Estimates, from a fitted model

For each compound: ML-estimated melting temperature T_m [kelvins]; ML-estimated formation energy [eV/atom]; ML-estimated bulk modulus [GPa]; ML-estimated atomic volume [Å³]
tetragonal Cu2 Ti1 (I4/mmm) 1300 -0.10 130 13.3
V2InO4 1881 -2.31 150 11.6
Al3Ga2 565 -0.02 70 17.7
Li5 S2 1450 -1.43 38 15.0
Mo10 N1 2325 -0.07 280 14.6
Mg1 Pb3 630 -0.08 38 28
Au2TeCl8 381 -0.49 11 28
Bi3 O24 Y13 2154 -3.32 130 14.7